Compound & Space group & System & Functional & Remark & (0/-1) level relative to the valence band maximum [eV] \\
\hline
CaS$_{4}$Sc$_{2}$ & Pnma, orthorhombic & gold at the calcium position & ML-HSE06 & further charges may be stable & 0.5 \\
BaMo$_{4}$O$_{16}$P$_{2}$ & I-42m, tetragonal & sodium at the barium position & ML-HSE06 & further charges may be stable & 1.1 \\
antimony trisulfide & P-1, triclinic & antimony-on-sulfur antisite defect & ML-r2SCAN+rVV10 with HSE06 band edges & further charges may be stable & 1.3 \\
Ga$_{4}$O$_{8}$Si & C2/m, monoclinic & phosphorus at the silicon position & ML-r2SCAN with HSE06 band edges & further charges may be stable & 4.2 \\
AgAuO$_{6}$Sr$_{4}$ & Cmcm, orthorhombic & gold vacancy defect & ML-r2SCAN with HSE06 band edges & further charges may be stable & 1.0 \\
Ac$_{8}$Pd$_{9}$Se$_{12}$ & I-42d, tetragonal & oxygen at the selenium position & ML-HSE06 & further charges may be stable & 1.3 \\
Bi1 Ga1 Ir2 S6 & P2$_{1}$/m & substitutional Sn impurity at the Bi site & ML-r2SCAN with HSE06 band edges & further charges may be stable & 0.1 \\
N$_{2}$SiSr & P2$_{1}$/c, monoclinic & aluminum at the silicon position & ML-HSE06 & further charges may be stable & 0.4 \\